monoclinic Ge3S4Sr (Pm) | ML-r2SCAN+rVV10 | direction-averaged coefficient of linear thermal expansion (CLTE) at room temperature: 12.7 ×10⁻⁶ K⁻¹
tetragonal Co9Ge4Sn2 (I-42m) | ML-r2SCAN, quasi-harmonic to first order | r²SCAN orientation-averaged coefficient of linear thermal expansion at room temperature: 13.2 ×10⁻⁶ K⁻¹
monoclinic Fe5HfP3 (P2_1/m) | ML-r2SCAN meta-GGA | direction-averaged coefficient of linear thermal expansion (CLTE) at room temperature: 10.3 ×10⁻⁶ K⁻¹
rhombohedral LaS4Zr3 (R-3m) | ML-r2SCAN, quasi-harmonic to first order | r²SCAN orientation-averaged coefficient of linear thermal expansion at room temperature: 10.4 ×10⁻⁶ K⁻¹
rhombohedral As7Cu3Li4Sr7 (R3) | ML-r2SCAN, quasi-harmonic to first order | r²SCAN orientation-averaged coefficient of linear thermal expansion at room temperature: 16.5 ×10⁻⁶ K⁻¹
tetragonal B2CLi2Y (I4/mmm) | ML-r2SCAN meta-GGA | direction-averaged coefficient of linear thermal expansion (CLTE) at room temperature: 13.8 ×10⁻⁶ K⁻¹
tetragonal ordered Al0.3In0.2Ga0.5N (P4_122) | ML-r2SCAN meta-GGA | direction-averaged coefficient of linear thermal expansion (CLTE) at room temperature: 4.5 ×10⁻⁶ K⁻¹
triclinic ordered In7.5Ga1.5CoN10 (P-1) | ML-r2SCAN meta-GGA | direction-averaged coefficient of linear thermal expansion (CLTE) at room temperature: 5.2 ×10⁻⁶ K⁻¹
trigonal MgN2Zn2 (P-3m1) | ML-r2SCAN, quasi-harmonic to first order | r²SCAN orientation-averaged coefficient of linear thermal expansion at room temperature: 14.3 ×10⁻⁶ K⁻¹
hexagonal CuFe2Ge (P6_3/mmc) | ML-r2SCAN, quasi-harmonic to first order | r²SCAN orientation-averaged coefficient of linear thermal expansion at room temperature: 15.3 ×10⁻⁶ K⁻¹
monoclinic ordered Be2Zn0.4Cd0.6Te1.8Se1.2 (Pc) | ML-r2SCAN, quasi-harmonic to first order | r²SCAN orientation-averaged coefficient of linear thermal expansion at room temperature: 8.4 ×10⁻⁶ K⁻¹
tetragonal Sc3Zn5 (I4/mmm) | ML-r2SCAN, quasi-harmonic to first order | r²SCAN orientation-averaged coefficient of linear thermal expansion at room temperature: 15.1 ×10⁻⁶ K⁻¹